Estimates from a network trained on simulations for possibly hypothetical materials (not calculations):

| Crystal | Theory | Remark | Electron barrier from the first layer into the second [eV] |
|---|---|---|---|
| In0.4375Ga0.5625As0.875P0.125/Zn0.3125Cd0.6875Se0.875Te0.125 interface, pseudomorphic on CdSe0.75Te0.25(110) | ML-HSE06 + SOC | this method failed a lab check | 0.47 |
| Ga0.6875In0.3125As/Al0.75In0.25As interface, pseudomorphic on MgS0.8125Te0.1875(110) | ML-HSE06 + SOC | this method failed a lab check | 0.73 |
| CdTe/Mg0.6875Zn0.3125Te interface, pseudomorphic on CdS0.375Te0.625(001) | ML-HSE06 + SOC | this method failed a lab check | 0.80 |
| Ge0.96875Si0.03125/Ge interface, pseudomorphic on Si0.5Ge0.5(001) | ML-HSE06 + SOC | this method failed a lab check | 0.00 |
| InAs/Ga0.25Al0.75Sb interface, pseudomorphic on In0.8125Al0.1875As(001) | ML-HSE06 + SOC | this method failed a lab check | 1.26 |
| In0.5625Ga0.4375As0.5625P0.4375/GaP0.0625As0.9375 interface, pseudomorphic on GaAs(001) | ML-HSE06 + SOC | this method failed a lab check | 0.21 |
| Hg0.125Mg0.875Se0.0625Te0.9375/CdS0.125Te0.875 on CdTe(001) | ML-HSE06 + SOC | this method failed a lab check | -0.72 |
| GaSb0.5As0.5/In0.4375Al0.5Ga0.0625As interface, pseudomorphic on AlAs(001) | ML-HSE06 + SOC | this method failed a lab check | -0.09 |
| Zn0.0625Cd0.75Mg0.1875S/Al0.25Ga0.75As0.375P0.625 interface, pseudomorphic on GaAs(001) | ML-HSE06 + SOC | this method failed a lab check | 0.63 |
| Hg0.375Mg0.625S0.8125Te0.1875/In0.875Ga0.125As0.8125Sb0.1875 interface, pseudomorphic on InP(001) | ML-HSE06 + SOC | this method failed a lab check | -0.35 |
| Ga0.75In0.25As/Al0.625In0.375Sb interface, pseudomorphic on ZnTe(001) | ML-HSE06 + SOC | this method failed a lab check | 1.18 |
| Ge0.625Si0.375/Ge0.9375Si0.0625 interface, pseudomorphic on Ge(001) | ML-HSE06 + SOC | this method failed a lab check | 0.23 |
| AlSb0.25As0.75/AlSb0.125As0.875 interface, pseudomorphic on GaSb(110) | ML-HSE06 + SOC | this method failed a lab check | -0.08 |
| AlSb0.4375As0.5625/In0.375Al0.625As0.75P0.25 interface, pseudomorphic on In0.375Al0.625As(001) | ML-HSE06 + SOC | this method failed a lab check | -0.03 |
| InP0.375As0.625/In0.25Al0.75As0.4375Sb0.5625 interface, pseudomorphic on In0.8125Ga0.1875As(110) | ML-HSE06 + SOC | this method failed a lab check | 1.07 |
| Cd0.75Zn0.25Se/Zn0.5625Mg0.4375S0.75Te0.25 interface, pseudomorphic on Ge(110) | ML-HSE06 + SOC | this method failed a lab check | 0.84 |